compound & method & interfacial energy γ [J m⁻²] \\
\hline
AuCu3/silicon(001) & ML-r2SCAN meta-GGA & 0.76 \\
PtSn on SiGe(001) & ML-r2SCAN meta-GGA & 0.51 \\
scandium dihydride/H-terminated diamond(001) & ML-r2SCAN meta-GGA & 1.46 \\
Pd3Sn/cadmium sulfide (10-10) & ML-r2SCAN meta-GGA & 0.88 \\
ScNiGa2 on diamond(110) & ML-r2SCAN meta-GGA & 3.74 \\
Ni3Ge on 6H-SiC(000-1) & ML-r2SCAN meta-GGA & 1.25 \\
zirconium digermanide/zinc oxide (0001) & ML-r2SCAN meta-GGA & -2.63 \\
HfRu/Ga2AsSb(001) & ML-r2SCAN meta-GGA & 0.97 \\